Machine-learning estimates for known or invented materials (not first-principles results):

ML-DFT-r2SCAN run on WMo in P4/nmm, (212) surface finished: work function = 4.09 eV
ML-r²SCAN+rVV10 with HSE06 band edges run on RbI(100) covered by NiB(111) (remark: this method failed a lab check) finished: electron barrier = 2.49 eV
ML-DFT-HSE06 run on La2O3-Ta2O5-SiO2 glass (18.3 mol% Ta2O5 and 16.5 mol% SiO2, balance La2O3) (remark: a learned potential made the glass) finished: estimated gap with tail states = 5.06 eV
ML-DFT-PBEsol run on CaScRh2 in P4/mmm, #123 finished: phonon-limited resistivity at 300 K = 4.60 μΩ cm